Ca4Y4AgGe6Rh6 in #5 by ML-r2SCAN meta-GGA -> K_0 89 GPa
Nd2BeGd2O7 in #9 by ML-r2SCAN meta-GGA -> K_0 145 GPa